A fitted model's guesses for possibly hypothetical materials (not simulated directly):

[ML-r2SCAN] Ta2Sn5Bi3As5O25 [No. 63]: r2SCAN Eg w/o SOC = 2.2 eV
[ML-r2SCAN] RbAlP [No. 12]: r2SCAN Eg w/o SOC = 0.8 eV
[ML-r2SCAN] LaSbO4 [No. 63]: r2SCAN Eg w/o SOC = 3.0 eV
[ML-r2SCAN] C27H18Br2 [C2]: r2SCAN Eg w/o SOC = 3.0 eV
[ML-r2SCAN] ordered Sn0.5Ge0.5Se [No. 6]: r2SCAN Eg w/o SOC = 0.4 eV
[ML-r2SCAN] Pb6YO7F [No. 63]: r2SCAN Eg w/o SOC = 2.2 eV
[ML-r2SCAN] Tl3Pr2ScS6 [No. 12] (remark: 4f levels left out): r2SCAN Eg w/o SOC = 1.6 eV
[ML-r2SCAN] BaLi2O2 [No. 141]: r2SCAN Eg w/o SOC = 3.6 eV
[ML-r2SCAN] Li3Y2InF12 [I41/a]: r2SCAN Eg w/o SOC = 6.8 eV
[ML-r2SCAN] BaUTi2O8 [No. 63]: r2SCAN Eg w/o SOC = 2.3 eV
[ML-r2SCAN] Lu2CBr2 [No. 164]: r2SCAN Eg w/o SOC = 0.9 eV
[ML-r2SCAN] Zn3Cd4Hg3Te10 [No. 98]: r2SCAN Eg w/o SOC = 0.6 eV
[ML-r2SCAN] Zn3NdAlO6 [R3m] (remark: 4f levels left out): r2SCAN Eg w/o SOC = 2.5 eV
[ML-r2SCAN] ordered KI0.25Br0.75 [No. 65]: r2SCAN Eg w/o SOC = 4.7 eV
[ML-r2SCAN] CaSnGeO5 [No. 15]: r2SCAN Eg w/o SOC = 3.4 eV
[ML-r2SCAN] K3Ca2TaO6 [No. 12]: r2SCAN Eg w/o SOC = 4.6 eV
[ML-r2SCAN] Ca2Br3F [No. 115]: r2SCAN Eg w/o SOC = 5.3 eV
[ML-r2SCAN] Na3ScRh2O6 [C2/m]: r2SCAN Eg w/o SOC = 2.0 eV
[ML-r2SCAN] AuIn8As7S32 [No. 1]: r2SCAN Eg w/o SOC = 1.1 eV
[ML-r2SCAN] Ba3As3S6IBr2 [No. 12]: r2SCAN Eg w/o SOC = 2.0 eV
[ML-r2SCAN] KAg2YCl6 [No. 146]: r2SCAN Eg w/o SOC = 3.2 eV
[ML-r2SCAN] Ba2H2S [No. 164]: r2SCAN Eg w/o SOC = 2.5 eV
[ML-r2SCAN] ordered SrSe0.8S0.2 [No. 71]: r2SCAN Eg w/o SOC = 2.7 eV
[ML-r2SCAN] Ga4H6N10 [No. 14]: r2SCAN Eg w/o SOC = 3.3 eV